Estimates, from a fitted model

For each compound: ML-estimated C13 [GPa]; ML-estimated formation enthalpy [eV/atom]; ML-estimated Debye temperature [kelvin]; ML-estimated melting temperature [K]; ML-estimated thermal conductivity [W/(m K)]
Mg2VB2C4 is 65 -0.18 693 1920 12.7
Be1.94Sr0.06SiO4 is 96 -3.2 898 1948 13.1
SrZrGe3O9 is 81 -2.6 430 1786 2.20
Er-Gd compound Er0.99Gd0.01 is 22.9 -0.08 189 1751 9.6